Estimates from a network trained on simulations for known or invented materials (not simulated directly)

We ran ML-r²SCAN on TlC₃ON₃ (space group No. 15) and found that its m_e* is 3.6 m0.

We ran an ML model of a learned potential on a-Ga₂₅.₈Y₁₈.₇O₃₃.₃N₂₂.₂ and found that its dens. is 4.79 g cm⁻³.

We ran ML-r2SCAN with HSE06's shift on amorphous germanium-tellurium-sulfur (33 at.% Ge, 21 at.% Te and 46 at.% S) (remark: a learned potential made the glass; this method failed a lab check) and found that its estimated Tauc gap is 1.17 eV.

When a La₀.₆B₀.₄O₁.₅/4H-SiC gate stack is calculated with ML-r2SCAN with hybrid band edges (remark: a learned potential made the glass; this method failed a lab check), the electron injection barrier is 1.08 eV.

When a Tm dopant on a Mg site in AgMg₂InTe₄ (space group No. 121) is calculated with ML-HSE (remark: further charges may be stable; 4f levels left out), the (1+/0) CTL above the VBM is 1.96 eV.

When the junction between Sr₀.₅Pb₀.₅Zr₀.₅Hf₀.₅O₃ and strontium stannate on Sr₀.₅Pb₀.₅TiO₃(001) is calculated with an ML model of a dielectric-dependent hybrid with spin–orbit coupling (remark: this method failed a lab check), the valence-band edge of Sr₀.₅Pb₀.₅Zr₀.₅Hf₀.₅O₃ above that of SrSnO₃ is 1.64 eV.

We ran ML-r2SCAN+rVV10 on amorphous Ge30Se29Te41 (remark: a learned potential made the glass) and found that its dens. is 4.92 g cm⁻³.

When the (001) surface of SmBO3 (space group P-1) (from the bulk band edges) is calculated with ML-HSE (remark: 4f levels left out), the ionization potential is 7.22 eV.

We ran ML-r²SCAN on Ca₂PtGaO₆ (space group No. 14) and found that its ħω_p is 1.21 eV.

When I41/amd TiO2(112) on Fm-3m SrO(100) is calculated with ML-r2SCAN+rVV10 with HSE06 band edges, the valence-band edge of TiO₂ above that of SrO is -2.66 eV.

When the junction between SrHf₀.₅Ti₀.₅O₃ and LaAl₀.₅Y₀.₅O₃ on Ba₀.₅Pb₀.₅HfO₃(001) is calculated with an ML model of a dielectric-dependent hybrid with spin–orbit coupling (remark: this method failed a lab check), the conduction-band edge of LaAl₀.₅Y₀.₅O₃ above that of SrHf₀.₅Ti₀.₅O₃ is 2.01 eV.

When 1L molybdenum disulfide on an indium (101) electrode is calculated with ML-r2SCAN+rVV10 with HSE06 band edges (remark: this method failed a lab check), the Schottky barrier Φ_n is 0.24 eV.

When a zinc carbonate (101̄4) [R3̄c]/copper (110) [Fm3̄m] junction, fit 4 is calculated with ML-r2SCAN+rVV10 (remark: this method failed a lab check), the work of separation is 0.99 J/m2.

We ran ML-r²SCAN on LaPd₃/silicon (111), with Ti segregated at the interface and found that its interface energy per unit area is -0.23 J/m2.

When Mo₂H₁₄F₂Fe₂N₂O₁₀S₂ (space group No. 2) is calculated with ML-HSE, the high-frequency dielectric constant ε_∞ is 3.22.

When amorphous Ge24As24Ga11Se30Te11 is calculated with an ML model of a learned potential, the dens. is 4.80 g cm⁻³.